Estimated by a model fitted to DFT

Fm-3m TaN(100) deposited on P4/mmm Sr2Nb5O9(001); ML-estimated r2SCAN+rVV10; work of separation 1.24 J/m²
Pm-3m AuZn(111) deposited on P63mc CdSe(0001)B; ML-estimated r2SCAN+rVV10 (remark: this method failed a lab check: work of separation); work of separation 1.33 J/m²
Ta(110)–MoC(10−11) interface; ML-estimated r2SCAN+rVV10 (remark: this method has passed no lab check, and failed one on pairs that react); work of separation 5.15 J/m²
Cmcm TiSi2(010) deposited on P-3m1 La2O2S(01-11); ML-estimated r2SCAN+rVV10 (remark: this method failed a lab check: work of separation); work of separation 1.23 J/m²
P21/m Pt6Si5(001) deposited on P63/mmc Hf2S(0001); ML-estimated r2SCAN+rVV10; work of separation 4.45 J/m²
P6/mmm YB2(11-20) on I-4 ZnIn2Se4(100); ML-estimated r2SCAN+rVV10 (remark: this method failed a lab check: work of separation); work of separation 1.44 J/m²
P63/mmc Er(0001) deposited on Fm-3m K2PtCl6(111); ML-estimated r2SCAN+rVV10 (remark: this method failed a lab check: work of separation); work of separation 2.26 J/m²
P42/mnm Ti2N(210) deposited on Pm-3m TiRu(100); ML-estimated r2SCAN+rVV10; work of separation 4.79 J/m²
P63/mmc Ta4AlC3(0001) deposited on I4/mmm In(101); ML-estimated r2SCAN+rVV10; work of separation 3.09 J/m²
I4/mmm Sr3Ti2O7(001) deposited on I-42m Cu2ZnGeSe4(001); ML-estimated r2SCAN+rVV10; work of separation 0.85 J/m²
P6/mmm SrPd5(11-21) deposited on Pm-3m YAg(110); ML-estimated r2SCAN+rVV10; work of separation 3.34 J/m²
C2/m Ni3Sn4(100) deposited on R-3m HgIn(01-12); ML-estimated r2SCAN+rVV10; work of separation 2.05 J/m²
P-6m2 NbN(10-11) deposited on P4/mmm PdHg(110); ML-estimated r2SCAN+rVV10; work of separation 2.94 J/m²
Pm-3m FeNi3(100) deposited on Pm-3n V3Sb(111); ML-estimated r2SCAN+rVV10; work of separation 4.56 J/m²
I4/mmm Sr4As2O(001) on Fm-3m NaF(100); ML-estimated r2SCAN+rVV10; work of separation 0.45 J/m²
Pnma LaRhO3(001) deposited on Pnma NdScO3(001); ML-estimated r2SCAN+rVV10; work of separation 3.22 J/m²
I-42d CuInTe2(001) deposited on Pnnm In4Te3(010); ML-estimated r2SCAN+rVV10; work of separation 0.6 J/m²
Im-3m Mo(110) deposited on P6/mmm MgB2(10-10); ML-estimated r2SCAN+rVV10; work of separation 5.23 J/m²
R-3m KYS2(0001) deposited on P63/mmc MoS2(0001); ML-estimated r2SCAN+rVV10; work of separation 0.22 J/m²
Pna21 CdP2(100) deposited on Fm-3m KBr(100); ML-estimated r2SCAN+rVV10; work of separation 0.31 J/m²
Cmcm ZrSi2(010) deposited on P-6m2 MoP(0001); ML-estimated r2SCAN+rVV10; work of separation 5.29 J/m²
I4/mmm In(110) on F-43m ZnSe(110); ML-estimated r2SCAN+rVV10 (remark: this method failed a lab check: work of separation); work of separation 0.61 J/m²
Fm-3m AgBr(110) on I-42d CdSiAs2(101); ML-estimated r2SCAN+rVV10; work of separation 0.69 J/m²
Pnnm Zr2Se(010) deposited on P4/mmm FePt(101); ML-estimated r2SCAN+rVV10; work of separation 3.42 J/m²
P-6m2 TaN(11-20) deposited on R-3m Bi(01-12); ML-estimated r2SCAN+rVV10; work of separation 2.02 J/m²
I41/amd CaCrO4(110) deposited on Pm-3m Na3OCl(100); ML-estimated r2SCAN+rVV10; work of separation 0.82 J/m²
Pm-3m FeRh(110) deposited on Fd-3m LaNi2(110); ML-estimated r2SCAN+rVV10; work of separation 3.32 J/m²
Im-3m K(111) on P-3m1 BaMg2Sb2(0001); ML-estimated r2SCAN+rVV10 (remark: this method failed a lab check: work of separation); work of separation 0.46 J/m²
K(110) on RuB2(110) (ruthenium diboride structure); ML-estimated r2SCAN+rVV10 (remark: this method has passed no lab check, and failed one on pairs that react); work of separation 1.32 J/m²
Zn(0001)–OsB2(110) interface; ML-estimated r2SCAN+rVV10 (remark: this method has passed no lab check, and failed one on pairs that react); work of separation 1.98 J/m²
P63/mmc Hf(10-10) deposited on I4/mcm SrS2(100); ML-estimated r2SCAN+rVV10 (remark: this method failed a lab check: work of separation); work of separation 3.35 J/m²
P4/mmm SrNb4O6(001) deposited on P-4m2 InGaAs2(001) [zincblende (100)]; ML-estimated r2SCAN+rVV10 (remark: this method failed a lab check: work of separation); work of separation 1.28 J/m²